interface between Ir(001) and Hf-terminated HfB2(0001) by ML-r2SCAN+rVV10 → metal–substrate distance 2.24 angstrom